Values estimated by a neural network:

At the ML-DFT-HSE06 level, a Ga dopant on a Sn site in BeCdSn2As4 (space group I-4, tetragonal) (remark: further charges may be stable) shows a transition level above valence band (0/-1) of 0.0 eV.
At the ML-r2SCAN+rVV10 with HSE06 band edges level, a Mg monovacancy in ordered Mg0.25Zn0.75Te (space group Pmn21, orthorhombic) (remark: further charges may be stable) shows a transition level above valence band (0/-1) of 0.4 eV.